Machine-learning estimates, not calculations

| compound | theory | work of separation per unit area [J/m2] |
|---|---|---|
| Fm-3m Ni(100) on C2/m Ni3Sn4(100) | surrogate r²SCAN+rVV10 | 3.44 |
| anti-ThCr2Si2-type La$_2$BiO$_2$ (103)/hexagonal PtSn (10$\bar{1}$0) junction | surrogate r²SCAN+rVV10 | 1.02 |